Estimates, from a fitted model

Columns: ML-estimated volume per atom [Å³ per atom]; ML-estimated characteristic Debye temperature [kelvins]; ML-estimated thermal conductivity [W/(m K)]; ML-estimated highest phonon frequency [cm⁻¹]
Cl8 Cu1 Fe2: 23.7, 190, 1.76, 395
As2 O8 W1: 13.21, 380, 4.57, 1071
BiS0.53Se0.47I: 30.9, 130, 0.58, 267
Fe0.25TiS1.9Se0.1: 17.90, 400, 1.53, 394
CaNaF0.7H2.1O0.1: 13.20, 490, 2.85, 1212
AlH3C3O6: 11.55, 370, 3.06, 3107
As5 Nd3 Tb2: 25.7, 290, 2.65, 200
N2 Pd1: 10.27, 420, 60, 1139
Bi1 Ca1 Cs3 N4 O14: 17.03, 220, 0.74, 1383
Ge2 Pt6 Sr1: 17.59, 220, 14.0, 240
TbAg10C2Cl3O3: 17.51, 160, 0.56, 851
BaB2Sb2O8F2: 13.08, 370, 3.00, 1250
Ba2 Bi2 Ca2 S1: 34.8, 190, 0.81, 270
As4 Bi1 Cs9 S16 (P21212): 33.6, 140, 0.51, 464
Ba6 Cr2 Li2 O17 Ru2: 13.92, 350, 1.51, 834
TlAs4IO6: 18.75, 210, 1.67, 766
Ce1 Ge6 Mn6: 15.12, 450, 3.26, 327
Cu0.88Ag0.1In0.4Ga0.6Te2: 28.2, 210, 2.45, 208
Mg3Sb1.2P0.8: 23.7, 290, 1.73, 307
CaNiYP2H3O10: 10.34, 550, 2.39, 2164
NaPHfO5 (P-1): 12.30, 460, 2.96, 1152
Tm0.06Eu0.94P4HO12: 12.55, 400, 3.15, 1693
NaH4IC4O5: 12.74, 250, 1.65, 3094
MnGa2H6NClO: 12.90, 290, 1.45, 2372
C2 Cu1 F6 O6 Te2: 13.49, 260, 1.57, 1551
Cs3 Cu8 S6: 20.9, 210, 1.22, 296
Cs0.8K0.2SbF4: 19.67, 180, 0.67, 541
BiB2H7C4SCl2: 14.14, 200, 1.65, 3358
LiEuAs0.04P0.96S4: 22.5, 260, 1.42, 564
Al2SeO6: 9.60, 770, 17.0, 913
K0.9Na0.1FeS2O8: 13.56, 400, 3.30, 1254
O4 Pd1 Y2: 12.99, 450, 4.98, 625